Estimates, from a fitted model

The accepted ML-estimated Debye temperature θ_D of Mo1.04Re3.96Si3 is 357 K.